Values estimated by a neural network for possibly hypothetical materials (not first-principles results):

| Compound | Symmetry | Case | Theory | Lattice thermal conductivity κ_l in the c direction [W/mK] |
|---|---|---|---|---|
| Cu2Mg(AsO4)2 | C2/m | at 300 K | ML-DFT (r2SCAN) | 5 |
| PbK4P2S8 | Ibam, orthorhombic | at 300 K | ML-r²SCAN+rVV10 | 0.5 |
| C3A (Ca3Al2O6) | R-3c, rhombohedral | at 300 K | ML-DFT (r2SCAN) | 3.2 |
| CaCN2 | P21/c | at 300 K | ML-DFT (r2SCAN) | 8 |
| Sr3Se2S | C2/c, monoclinic | at 300 K | ML-r²SCAN+rVV10 | 7 |
| BiTiZr2O6 | P4_12_12, tetragonal | at 300 K | ML-r²SCAN+U | 2.9 |
| CeP2Se7 | Fddd | at 300 K | ML-r²SCAN+rVV10 | 0.8 |
| FeGeSi | Cmce, orthorhombic | at 300 K | ML-DFT (r2SCAN) | 10 |
| ISbO3 | C2/c, monoclinic | at 300 K | ML-DFT (r2SCAN) | 2.2 |
| MgCaH4 | Cmc2_1, orthorhombic | at 300 K | ML-DFT (r2SCAN) | 5 |
| ZnMgSi2As4 | I-4, tetragonal | at 300 K | ML-DFT (r2SCAN) | 17 |
| CuLi2AsP2S6 | P-42m, tetragonal | at 300 K | ML-r²SCAN+rVV10 | 1.3 |